# Learned estimates of DFT results for materials that may not exist

ML-r²SCAN+rVV10 gives tetragonal NbMn<sub>2</sub>Pt (space group P4/mmm, no. 123) a modulus of rigidity (G) of 79 GPa.
ML-r²SCAN+rVV10 gives the (01-15) surface of MgSeS (space group R3m) a surface energy γ of 0.47 J/m^2.
ML-r2SCAN predicts that a (0001)-oriented surface of rhombohedral Lu<sub>6</sub>WO<sub>12</sub> (space group R-3, no. 148) has a valence band maximum below the vacuum level of 6.20 eV.
ML-r²SCAN+U predicts that a (010)-oriented surface of trigonal Mn<sub>6</sub>Tl<sub>2</sub>OF<sub>16</sub> (space group P-3, no. 147) has a valence band maximum below the vacuum level of 5.97 eV.
ML-r²SCAN with HSE06 band edges gives the AlGaN<sub>2</sub>(10-10)–RhTe interface (remark: this method failed a lab check) an n-SBH of 2.19 eV.
ML-HSE06 + SOC gives Ge/AlAsSb (68.75% Sb) on AlAs<sub>0.25</sub>Sb<sub>0.75</sub>(001) (remark: this method failed a lab check) a conduction band offset ΔE<sub>c</sub> (positive if lower in Ge) of 0.90 eV.
ML-r2SCAN gives a (212)-oriented surface of orthorhombic LaPdPb<sub>4</sub> (space group Pmma, no. 51) a work function Φ of 3.71 eV.
an ML model of a learned potential gives non-crystalline Mg<sub>22</sub>As<sub>8</sub>Sb<sub>22</sub>Se<sub>38</sub>S<sub>10</sub> a mass density (ρ) of 4.44 g/cm^3.
ML-r²SCAN+rVV10 gives monoclinic Li<sub>2</sub>Ca(O<sub>2</sub>)<sub>2</sub> (space group C2/m, no. 12) a modulus of rigidity (G) of 38.5 GPa.
ML-r2SCAN predicts that rhombohedral Cd<sub>2</sub>FeB<sub>6</sub>W<sub>3</sub>C<sub>8</sub> (space group R3m, no. 160) has a room-temperature resistivity of 29.0 uOhm cm.
ML-r²SCAN+rVV10 with HSE06 band edges predicts that a radium vacancy in orthorhombic Ra<sub>4</sub>SeS<sub>3</sub> (space group Cmmm, no. 65) (under the most favorable growth conditions for the defect) (remark: further charges may be stable) has a defect formation energy E^f for a mid-gap Fermi level of 1.36 eV.
ML-HSE06 gives NiIBa4 (space group C2/c) an estimated energy band gap of 0.00 eV.
ML-r²SCAN with HSE06 band edges predicts that Ti vacancy in Lu2Mg7TiO12 (space group P4322) (remark: further charges may be stable) has a (+1/0) CTL above the VBM of 1.17 eV.
ML-r2SCAN predicts that Pb3(AsO4)2 (space group C2/c) has a bulk modulus of 42.7 GPa.
ML-r²SCAN+rVV10 predicts that monolayer GaS on Ta2Se has an unrelaxed work of adhesion of 0.28 J/m^2.
ML-HSE06 gives rhombohedral CaTi<sub>4</sub>Ge<sub>3</sub>O<sub>12</sub> (space group R-3, no. 148) an estimated energy band gap of 2.42 eV.